# Output of a DFT surrogate for real and hypothetical materials (not first-principles results)

When K2Sr2PaCoAuS7 [P-1] is calculated with ML-r2SCAN+rVV10 shifted to the HSE06 gap, the RI at 589 nm is 2.46. When KBiW2S8 [Pbcn] is calculated with ML-r2SCAN shifted to the HSE06 gap, the RI at 589 nm is 3.28.